Surrogate-model predictions

formula; functional; ideal work of separation [J m⁻²]
Li2Te(111) with a BeO2H2(011) overlayer; ML-predicted r²SCAN+rVV10; 0.51
monoclinic MoO2(010) with a Pd2Ge(10-10) overlayer; ML-predicted r²SCAN+rVV10; 1.04